Machine-learning estimates, not calculations

estimated HSE06 run on monoclinic HfO2 (space group P21/c), Be_i-Cu_i pair (remark: shallow levels aren't counted) finished: energy of the -1/-3 transition above the valence band top = 5.65 eV